Estimated by a model fitted to DFT

| formula | method | remark | work of separation [J/m²] |
|---|---|---|---|
| Cu<sub>3</sub>Au(111) on Mo<sub>2</sub>C(110) (ζ-Fe2N type) | ML-estimated r²SCAN+rVV10 | this method has passed no lab check, and failed one on pairs that react | 3.27 |